Estimates, from a fitted model

# ML-estimated bulk modulus B [gigapascals]
Lu₀.₄Bi₀.₆F₃ 61
Gd₂Si₄CN₆ 160
MnBa₂O₄ 89
Pd0.3Au0.7 175
EuAs12Ru4 127
LaMn₀.₈₇Ga₀.₁₃O₃ 141
BaGa₂GeTe₂ 34.1
Pnma AlInO₃ 217
Mn₂Tl₁.₆₇Cd₀.₃₃O₇ 196
La₂Fe₁.₆₇Mg₀.₉₅Cd₀.₀₅ 44.5
Cr0.1Te0.9 25.3
Ti₃PbC₂ 169
P3₁21 Ba₀.₁Ni₀.₉F₂ 90
Rb₆OI₄ 13.9
Ga₁₂S 59
RbP₀.₀₅Sb₀.₉₅Se₂ 16.4
YbSeF 78
TiB4 239
NiPbO₂ 65
Ni₃O 184
Sn₂₂Mo₅ 74
SrCa₂P₂S₈ 40.2
Na₃AlTa₃NO₉ 139
K3Re 7.5